Estimates, from a fitted model

compound | ML-estimated average atomic volume [Å³]
K2NaCl3F12 (P2_1/m, monoclinic) 16.28
Zn6Fe3AgO10 11.88
La3W(NO2)3 14.27
NaZn2Co2Ge4Cl2O24 15.20
MnIn2Pt3O10 11.80
K3Se2H2O7N 15.36
K3NaV4H2O13 14.59
PH8N2Cl7 15.73
Zr6Ni23 12.67
Cu3TeSrO7 12.75
K3Al13 22.9
CrSr2S2O8F2 (P2_1/c, monoclinic) 13.14
HfCo3 (P6_3/mmc, hexagonal) 12.90
Ba3La3YbO9 17.78
EuYO3 (Pnma, orthorhombic) 14.22
HoSb2 26.6